Estimates, from a fitted model

Pd2MnNb4 datasheet
ML-estimated Young's modulus (typ.): 200 gigapascals